Neural-network predictions for known or invented materials (not simulated directly).

We ran ML-r2SCAN meta-GGA on Co₉₃Y₇ metallic glass (remark: a learned potential made the glass) and found that its mass density ρ_m is 8.33 g/cm³.
We ran ML-r2SCAN+rVV10 with HSE06 band edges on the CoGe₂ (110)/Mg₂Ge (111) contact (remark: this method failed a lab check) and found that its electron injection barrier is 0.18 eV.